ML-HSE06 + spin-orbit coupling gives the junction between InGaAs (In content 25%) and AlSb, coherently strained to (001)-oriented AlAs₀.₃₇₅Sb₀.₆₂₅ (remark: this method failed a lab check) a ΔE_v (In₀.₂₅Ga₀.₇₅As relative to AlSb) of -0.17 eV.
ML-HSE06 + spin-orbit coupling gives the junction between In₀.₃₇₅Ga₀.₆₂₅As₀.₁₂₅Sb₀.₈₇₅ and Al₀.₃₇₅Ga₀.₆₂₅As₀.₀₆₂₅Sb₀.₉₃₇₅, coherently strained to (110)-oriented GaSb (remark: this method failed a lab check) a ΔE_v (In₀.₃₇₅Ga₀.₆₂₅As₀.₁₂₅Sb₀.₈₇₅ relative to Al₀.₃₇₅Ga₀.₆₂₅As₀.₀₆₂₅Sb₀.₉₃₇₅) of 0.24 eV.
ML-HSE06 + spin-orbit coupling gives Al0.25Ga0.75P/Ge on In0.0625Al0.9375P(001) (remark: this method failed a lab check) a ΔE_v (Al₀.₂₅Ga₀.₇₅P relative to Ge) of -1.40 eV.
ML-HSE06 + spin-orbit coupling gives the junction between Ge and AlGaAs (Al content 25%), coherently strained to (001)-oriented Si₀.₁₂₅Ge₀.₈₇₅ (remark: this method failed a lab check) a ΔE_v (Ge relative to Al₀.₂₅Ga₀.₇₅As) of 0.73 eV.